Surrogate-model predictions

| Compound | Symmetry | Case | Functional | Migration barrier [eV] |
|---|---|---|---|---|
| ZnSe | F-43m | Sb migration by the interstitial mechanism, zinc-blende, charge +2 | ML-predicted r2SCAN | 0.82 |